Crystal	Symmetry	System	Method	Remark	Result
Mn3Ga2Al	#65	-	ML-r²SCAN	-	unscreened plasma frequency 3.77 eV
amorphous S44Ta12Te44	-	-	an ML model of a learned potential	-	mass density (ρ) 4.70 g/cc
In17NbMo2TcS36	#1	-	ML-r²SCAN	-	predicted bandgap 0.49 eV
Hg2MnO3	C2/c	Hg and Mn on each other's sites, charge: 0	ML-r2SCAN+U	-	swap energy ΔE_swap for two nearby atoms 1.46 eV
crystalline Ta3Ni on amorphous HfSiO4	-	-	ML-r²SCAN	a learned potential made the glass; this method failed a lab check	effective work function 4.16 eV
Ca2Pd4Zn3	#64	(010)-oriented surface	ML-r²SCAN	-	work function φ 3.60 eV
ordered Zr0.0625Ti0.9375O2	#115	-	ML-r²SCAN	-	predicted bandgap 2.53 eV
CuPd5Ta3	#63	-	ML-r2SCAN+rVV10	-	ΔEf -0.32 eV per atom
Pt3In in contact with AlSb(001)	-	-	ML-r²SCAN	-	interface energy E_int -0.81 J/m2
Zr	Fm-3m	dilute Sb solute	ML-r²SCAN	-	heat of solution ΔH_sol from the pure element -1.58 eV
LaNiZn	#62	(210)-oriented surface	ML-RPBE	-	H adsorption energy (RPBE) -0.48 eV
crystalline VTaC2 on amorphous Al2O3	-	-	ML-r²SCAN	a learned potential made the glass	unrelaxed work of separation 1.15 J/m2
Hf5Si3 in contact with AlGaN2(10-10)	-	-	ML-r2SCAN with HSE06 band edges	this method failed a lab check	φBn 1.45 eV
Pa-3 MgSe2(100) on P21/c ZrO2(11-1)	-	-	ML-r2SCAN+rVV10	this method failed a lab check	interface separation energy 0.77 J/m2
junction between GaP and Al0.375Ga0.625As, coherently strained to (001)-oriented GaAs	-	-	ML-HSE06 + SOC	this method failed a lab check	conduction band step from GaP to Al0.375Ga0.625As 0.30 eV
junction between Ba0.5Sr0.5TiO3 and K0.5Ag0.5Nb0.75Sb0.25O3, coherently strained to (001)-oriented LaScO3	-	-	an ML model of a dielectric-dependent hybrid + SOC	this method failed a lab check	conduction band step from Ba0.5Sr0.5TiO3 to K0.5Ag0.5Nb0.75Sb0.25O3 -0.40 eV
Pt(111) bonded to KTaO3(110) (cubic perovskite structure)	-	-	ML-r2SCAN+rVV10 with HSE06 band edges	-	φBn 0.33 eV
NaCaHCl2	#129	-	ML-HSE	-	predicted bandgap 5.47 eV
ordered K2SiTe2.5Se0.5	#2	-	ML-r2SCAN+rVV10	-	average lattice thermal conductivity κL at 300 K without isotope scattering (Boltzmann transport equation, r2SCAN) 0.33 W m-1 K-1
Hg3GeTe2F6	#164	-	ML-r2SCAN+rVV10	-	effective mass of a hole (m*h) 2.06 m_e
tantalum(V) oxybromide	#136	-	ML-r²SCAN	-	bulk modulus K 19.3 GPa
Ca6ZnCuTe8	C2/m	-	ML-GW (G₀W₀@r2SCAN)	-	predicted bandgap 0.79 eV
Ag6IrI12	#148	-	ML-r²SCAN	without LO-TO splitting	ω_max(Γ) 170 cm^-1
Ba4Se3	R-3m	-	ML-r2SCAN+rVV10	-	shear modulus 11.2 GPa